| compound | symmetry | functional | remark | top zone-centre optical mode [cm⁻¹] |
|---|---|---|---|---|
| K₂NaScBi₂ | Ibam | ML-r2SCAN+rVV10 | without LO-TO splitting | 232 |
| Cu₂WO₄ | Fd3̄m | ML-r2SCANh | without LO-TO splitting | 874 |
| ordered HgGe₀.₅Sn₀.₅P₂ | I4̄ | ML-r2SCAN+rVV10 | without LO-TO splitting | 375 |
| Sr₂Fe(SeO₃)₃ | P1̄ | ML-r2SCAN | without LO-TO splitting | 834 |
| EuCdAl₅O₁₀ | P2₁/c | ML-r2SCAN | without LO-TO splitting | 933 |
| Pb₂AuTe₂F₂ | P4̄m2 | ML-r2SCAN+rVV10 | without LO-TO splitting | 243 |
| Sr₄SbNTe | Cmcm | ML-r2SCAN+rVV10 | without LO-TO splitting | 392 |
| AuMnVO₄ | Cmcm | ML-r2SCAN+U | without LO-TO splitting | 864 |
| CaSb₂O₆ | I4̄2d | ML-r2SCAN | without LO-TO splitting | 741 |
| Lu₂MgTiO₆ | C222₁ | ML-r2SCAN | without LO-TO splitting | 737 |
| Zn₂V₂O₇ | P2₁/c | ML-r2SCANh | without LO-TO splitting | 1016 |
| Na2NiHf(PO4)2(SO4) | Cc | ML-PBE0 | without LO-TO splitting | 1316 |
| Sr₃Zn₃Sb₂TeO₇ | R32 | ML-r2SCAN+rVV10 | without LO-TO splitting | 724 |
| Ti₂Sn₃Pt₂O₁₄ | Pmm2 | ML-HSE06 | without LO-TO splitting | 802 |
| Ti₄V₂Ni₂₄As₃ | P6̄m2 | ML-r2SCAN | without LO-TO splitting | 330 |
| Ca₂Sb₂O₅ | Pnma | ML-r2SCAN | without LO-TO splitting | 740 |
| Cu₂CdSnTe₄ | P6/mmm | ML-r2SCAN+rVV10 | without LO-TO splitting | 190 |
| PtP2 | Pnnm | ML-r2SCAN | without LO-TO splitting | 498 |
| CaGa₂ | Fm3̄m | ML-r2SCAN | without LO-TO splitting | 207 |
| Tl2Nb4O11 | C2/m | ML-r2SCAN | without LO-TO splitting | 946 |
| Co₂InSnO₆ | R3 | ML-r2SCAN+U | without LO-TO splitting | 657 |
| LiTaNb14Sn7O45 | Pbcn | ML-r2SCAN+U | without LO-TO splitting | 949 |
| Cs₄Rb₂Nb₃Ag₃Te₁₂ | P3 | ML-HSEsol | without LO-TO splitting | 265 |
| AgAuCr₂S₄ | P6̄m2 | ML-r2SCAN | without LO-TO splitting | 430 |
| CdSiO₃ | Cccm | ML-r2SCAN0 | without LO-TO splitting | 1114 |
| BaZnS₂ | Pnma | ML-r2SCAN+rVV10 | without LO-TO splitting | 379 |
| CrCu5SnRh2O14 | Cmmm | ML-r2SCAN+U | without LO-TO splitting | 700 |
| La₂ScTiO₆ | P2₁/c | ML-r2SCAN+U | without LO-TO splitting | 668 |
| Li₆TlNbO₆ | R3̄m | ML-PBEsol+U | without LO-TO splitting | 753 |
| ZrTeS₄ | P4/mmm | ML-r2SCAN+rVV10 | without LO-TO splitting | 342 |
| Y2Te2O7 | C2/m | ML-HSE06 | without LO-TO splitting | 821 |
| Na₃SF | R3 | ML-r2SCAN | without LO-TO splitting | 323 |